Estimates, from a fitted model

Columns: ML-estimated band gap [eV]; ML-estimated enthalpy of formation ΔH_f [eV/atom]; ML-estimated nanoindentation hardness [GPa]
Al$_{0.22}$In$_{0.78}$P (aluminum indium phosphide): 1.94, -0.44, 5.3
Te$_{0.01}$SrSe$_{0.99}$: 3.94, -2.34, 1.5
Rb$_{1.48}$Mg$_{0.76}$Ti$_{7.24}$O$_{16}$ (rubidium magnesium titanium oxide): 3.19, -3.20, 8
I-42m SiAg2PbS4: 1.96, -0.50, 1.4
CsSi$_{1.5}$Ge$_{3.5}$AlO$_{12}$: 5.82, -2.47, 8
Na$_{2}$TlS$_{3}$Sb: 2.25, -0.78, 0.77
Pd0.6Cu2.4S2I2: 1.24, -0.27, 1.7
CdH$_{6}$Sn: 3.37, 0.26, 1.8
KAu2Se6: 1.48, -0.27, 1.1
CdS$_{0.03}$Se$_{0.97}$: 1.74, -0.73, 0.8
SrNd$_{2}$BeGe$_{2}$O$_{9}$: 5.21, -3.01, 7.5
BaGa$_{2}$GeO$_{6}$: 4.59, -2.43, 9
P-43m TaAg3Se4: 2.29, -0.45, 1.2
Al$_{0.04}$Ga$_{0.96}$As (aluminum gallium arsenide): 1.47, -0.42, 6.6
dicopper trioxide: 1.04, -0.48, 7.4
Mg$_{2}$Sn$_{0.8}$Na$_{0.2}$S$_{4}$ (magnesium tin sodium sulfide): 2.62, -1.21, 2.8